Neural-network predictions for real and hypothetical materials (not calculations).

ML-r²SCAN with HSE06 band edges run on MgPd/3C-SiC(100) interface (remark: this method failed a lab check) finished: n-SBH = 0.6 eV
ML-r²SCAN with HSE06 band edges run on RhGa/AlN(10-10) interface (remark: this method failed a lab check) finished: n-SBH = 2.9 eV
ML-r²SCAN with HSE06 band edges run on Ta2AlC on Ge(111) (remark: this method failed a lab check) finished: n-SBH = 0.5 eV
ML-r²SCAN with HSE06 band edges run on ScRh/3C-SiC(100) interface (remark: this method failed a lab check) finished: n-SBH = 0.4 eV
ML-r²SCAN with HSE06 band edges run on TaSi2/c-BN(110) interface (remark: this method failed a lab check) finished: n-SBH = 2.9 eV
ML-r²SCAN with HSE06 band edges run on LaSn3 on diamond(111) (remark: this method failed a lab check) finished: n-SBH = 4.1 eV
ML-r²SCAN with HSE06 band edges run on Nb2Se3 on Si(110) (remark: this method failed a lab check) finished: n-SBH = 0.4 eV
ML-r²SCAN with HSE06 band edges run on YGa/AlN(10-10) interface (remark: this method failed a lab check) finished: n-SBH = 2.4 eV
ML-r²SCAN with HSE06 band edges run on V3Ge/6H-SiC(000-1) interface (remark: this method failed a lab check) finished: n-SBH = 1.1 eV
ML-r²SCAN with HSE06 band edges run on Nb3Au2/AlN(0001) interface (remark: this method failed a lab check) finished: n-SBH = 2.5 eV
ML-r²SCAN with HSE06 band edges run on ZrNi/4H-SiC(0001) interface (remark: this method failed a lab check) finished: n-SBH = 1.1 eV
ML-r²SCAN with HSE06 band edges run on ZrCu5/AlN(000-1) interface (remark: this method failed a lab check) finished: n-SBH = 2.4 eV
ML-r²SCAN with HSE06 band edges run on Dy/3C-SiC(100) interface (remark: this method failed a lab check; 4f levels left out) finished: n-SBH = 0.4 eV
ML-r²SCAN with HSE06 band edges run on TiSi on AlN(10-10) (remark: this method failed a lab check) finished: n-SBH = 2.5 eV
ML-r²SCAN with HSE06 band edges run on RhGa/InAlAs2(001) interface (remark: this method failed a lab check) finished: n-SBH = 0.6 eV
ML-r²SCAN with HSE06 band edges run on CaMg2/SiGe(110) interface (remark: this method failed a lab check) finished: n-SBH = 0.6 eV
ML-r²SCAN with HSE06 band edges run on IrSn2/Cd2SeTe(110) interface (remark: this method failed a lab check) finished: n-SBH = 0.0 eV
ML-r²SCAN with HSE06 band edges run on CoSn2/GaP(100) interface (remark: this method failed a lab check) finished: n-SBH = 1.3 eV
ML-r²SCAN with HSE06 band edges run on NbPt2/AlAs(110) interface (remark: this method failed a lab check) finished: n-SBH = 0.9 eV
ML-r²SCAN with HSE06 band edges run on ScIr/AlGaSb2(001) interface (remark: this method failed a lab check) finished: n-SBH = 0.4 eV
ML-r²SCAN with HSE06 band edges run on Ti5Ge3/c-BN(110) interface (remark: this method failed a lab check) finished: n-SBH = 3.2 eV
ML-r²SCAN with HSE06 band edges run on NbAl3/Si(111) interface, with Li segregation (remark: this method failed a lab check) finished: n-SBH = 0.4 eV
ML-r²SCAN with HSE06 band edges run on Mo3Ga/ZnS(001) interface (remark: this method failed a lab check) finished: n-SBH = 1.3 eV
ML-r²SCAN with HSE06 band edges run on Nb2Se3/3C-SiC(110) interface (remark: this method failed a lab check) finished: n-SBH = 0.4 eV